Q: What does ML-r²SCAN+rVV10 with HSE06 band edges give for Fe(110) on KBr(001) (rock salt structure)?
A: The electron barrier is 1.86 eV.

Q: What does ML-r²SCAN+rVV10 with HSE06 band edges give for an Au (111)/Na2O (111) (antifluorite type) stack?
A: The electron barrier is 2.64 eV.